Estimated by a model fitted to DFT

[estimated HSE06] baddeleyite-type HfO₂, Mn–Mg complex (Mnᵢ–Mg_Hf): pair binding energy for (Mg_Hf-Mnᵢ)⁻ formed from Mg_Hf²⁻ + Mnᵢ⁺ (positive = bound) = 1.35 eV